Output of a DFT surrogate

Ta2WRe (P-3m1) was studied in ML-r2SCAN, from the Fermi surface, where its mean plasma frequency equals 6.2 eV.